# A fitted model's guesses for materials that may not exist (not calculations)

[ML-DFT (r2SCAN)] Ir with Sb in solid solution (400 K): free energy of grain boundary segregation = -1.10 eV
[ML-DFT (r2SCAN)] N in Al at 800 K: free energy of grain boundary segregation = -0.32 eV
[ML-DFT (r2SCAN)] Mo with Y in solid solution (650 K): free energy of grain boundary segregation = -1.43 eV
[ML-DFT (r2SCAN)] W with Sn in solid solution (400 K): free energy of grain boundary segregation = -1.54 eV
[ML-DFT (r2SCAN)] Ta with Tl in solid solution (650 K): free energy of grain boundary segregation = -0.52 eV
[ML-DFT (r2SCAN)] Pd in Au at 900 K: free energy of grain boundary segregation = -0.06 eV
[ML-DFT (r2SCAN)] W with Mn in solid solution (750 K): free energy of grain boundary segregation = -0.63 eV
[ML-DFT (r2SCAN)] Ag with Sr in solid solution (850 K): free energy of grain boundary segregation = -0.84 eV
[ML-DFT (r2SCAN)] Cu with Rh in solid solution (550 K): free energy of grain boundary segregation = -0.13 eV
[ML-DFT (r2SCAN)] Ru with La in solid solution (550 K): free energy of grain boundary segregation = -1.62 eV
[ML-DFT (r2SCAN)] Al with Ca in solid solution (700 K): free energy of grain boundary segregation = -1.07 eV
[ML-DFT (r2SCAN)] Cu with Sc in solid solution (800 K): free energy of grain boundary segregation = -0.79 eV
[ML-DFT (r2SCAN)] Pd in Ti at 450 K: free energy of grain boundary segregation = -0.33 eV
[ML-DFT (r2SCAN)] Tc solute in hcp Co at 500 K: free energy of grain boundary segregation = -0.22 eV
[ML-DFT (r2SCAN)] Ag with Hg in solid solution (900 K): free energy of grain boundary segregation = -0.12 eV
[ML-DFT (r2SCAN)] Br in Ta at 500 K: free energy of grain boundary segregation = -1.58 eV